Estimated by a model fitted to DFT

1. Pt(001)/BaWO₄(101) interface: ML-estimated r²SCAN+rVV10 (remark: this method failed a lab check: a work of adhesion's change between two substrates) work of separation 0.71 J/m²
2. ZnSe(110)/KNdTe₂(10-14) interface: ML-estimated r²SCAN+rVV10 work of separation 0.33 J/m²
3. AgMg(110)/Mo-terminated Mo₃Si(110) interface: ML-estimated r²SCAN+rVV10 (remark: this method has passed no lab check, and failed one on pairs that react) work of separation 2.73 J/m²
4. Mo(111)/ZrMo₂(100) interface: ML-estimated r²SCAN+rVV10 work of separation 4.68 J/m²
5. AlB2-type YSi₂(10-11)/V₂MoO₈(010) interface: ML-estimated r²SCAN+rVV10 (remark: this method failed a lab check: work of separation) work of separation 2.08 J/m²
6. YH₂(111)/Ca₃VN₃(010) interface: ML-estimated r²SCAN+rVV10 (remark: this method failed a lab check: work of separation) work of separation 0.92 J/m²
7. Mg₂SiO₄(101)/K₃Bi(0001) interface: ML-estimated r²SCAN+rVV10 work of separation 1.38 J/m²
8. CuRhO₂(10-11)/CuScO₂(10-10) interface: ML-estimated r²SCAN+rVV10 work of separation 2.06 J/m²
9. Fm-3m Pt(111) on Cmc21 BaZnF4(110): ML-estimated r²SCAN+rVV10 (remark: this method failed a lab check: work of separation) work of separation 0.63 J/m²
10. Sb(0001)/Bi₂Ir₂O₇(111) interface: ML-estimated r²SCAN+rVV10 work of separation 0.93 J/m²
11. V(110)/BaO-terminated BaSnO₃(001) interface: ML-estimated r²SCAN+rVV10 (remark: this method failed a lab check: a work of adhesion's change between two substrates) work of separation 1.48 J/m²
12. NiGe(001)/BeSe(100) interface: ML-estimated r²SCAN+rVV10 (remark: this method failed a lab check: work of separation) work of separation 1.17 J/m²
13. Fm-3m Ar(110) on F-43m ZnTe(110): ML-estimated r²SCAN+rVV10 work of separation 0.12 J/m²
14. Al₃Sc(111)/MgB-terminated MgB₂(10−14) interface: ML-estimated r²SCAN+rVV10 (remark: this method has passed no lab check, and failed one on pairs that react) work of separation 2.2 J/m²
15. Ta₅Si₃(211)/V₃Sb(100) interface: ML-estimated r²SCAN+rVV10 work of separation 4.04 J/m²
16. In(101)/AlF₃(10-11) interface: ML-estimated r²SCAN+rVV10 (remark: this method failed a lab check: work of separation) work of separation 0.24 J/m²
17. MoP(0001)/Te₄O₉(0001) interface: ML-estimated r²SCAN+rVV10 (remark: this method failed a lab check: work of separation) work of separation 2.41 J/m²
18. NbB₂(10-11)/BaBiO₃(111) interface: ML-estimated r²SCAN+rVV10 (remark: this method failed a lab check: work of separation) work of separation 2.65 J/m²
19. Pt(001) on SnO(001) (litharge structure): ML-estimated r²SCAN+rVV10 (remark: this method failed a lab check: a work of adhesion's change between two substrates) work of separation 2.55 J/m²
20. Ru₄Si₃(001)/ZrPtGe(001) interface: ML-estimated r²SCAN+rVV10 work of separation 3.6 J/m²
21. HfN(100)/ThTe(100) interface: ML-estimated r²SCAN+rVV10 work of separation 2.43 J/m²
22. Pm-3m ScRh3(111) on P63/mmc Cr2AlC(0001): ML-estimated r²SCAN+rVV10 work of separation 5.46 J/m²
23. LaTe(100)/HfPdSn(100) interface: ML-estimated r²SCAN+rVV10 (remark: this method failed a lab check: work of separation) work of separation 1.83 J/m²
24. SrHg(100)/YB₆(110) interface: ML-estimated r²SCAN+rVV10 work of separation 2.65 J/m²